Approximate values from a learned model for known or invented materials (not first-principles results)

ML-r2SCAN+rVV10 with HSE06 band edges predicts that Br on Se's site in PbSe (Fm-3m) (in the growth that favours it most) (remark: further charges may be stable) has a formation energy with Fermi level in mid gap of -0.07 eV.
ML-HSE06 with spin-orbit coupling where it matters, averaged at 300 K, over all directions gives cubic Ag₃Dy₃Sb₄ (I4̄3d) a mean hole mass in HSE06 of 0.68 mₑ.
ML-r2SCAN+rVV10 with HSE06 band edges gives Fm-3m Co(100) on P212121 BeO2H2(011), fit 3 (remark: this method failed a lab check) an electron barrier of 2.53 eV.
ML-DFT-r2SCAN predicts that monoclinic Na₅SiP₃ (P2) (at 300 K) has an isotopically pure lattice thermal conductivity of 1.07 W/(m K).
ML-r2SCAN, quasi-harmonic to first order predicts that Hf3Ti3C2 (I4mm) has a mean linear thermal expansion at 300 K by r2SCAN of 5.9 10⁻⁶/K.
ML-HSE06 with spin–orbit coupling gives the Hg₀.₅₆₂₅Zn₀.₃₁₂₅Cd₀.₁₂₅S₀.₁₂₅Se₀.₈₇₅/AlAs₀.₃₇₅Sb₀.₆₂₅ heterojunction, strained to GaSb (110) (remark: this method failed a lab check) a hole barrier from the first layer into the second of -0.58 eV.
ML-DFT-HSE06 gives orthorhombic TiHf₄Si₃O₁₆ (Immm) a predicted band gap of 4.13 eV.
ML-r2SCAN+U predicts that La2AlCrO6 (C2/m) has a hole mass of 4.3 m_e.
ML-DFT-r2SCAN gives orthorhombic GeRu₇Pt₅₆O₈ (Ama2) a bulk modulus of 241 GPa.
ML-DFT-r2SCAN predicts that the (100) surface of CaRh5Al2 (I4/mmm) has an adsorption energy of OOH by r2SCAN of 2.30 eV.
ML-r2SCAN with HSE06 band edges gives VPt on a 3C-SiC(110) substrate (remark: this method failed a lab check) an electron barrier of 0.66 eV.
ML-r2SCAN+rVV10 predicts that Pmn21 Cu2HgSiSe4(010) on R3m MoS2(0001) (remark: this method failed a lab check) has a work of separation of 0.25 J/m².